A fitted model's guesses for real and hypothetical materials (not calculations).

With ML-r2SCAN+U, we obtain for orthorhombic AlFe$_2$O$_6$V(010) surface in Pna2$_1$, No. 33 a valence band maximum below the vacuum level of 5.54 eV.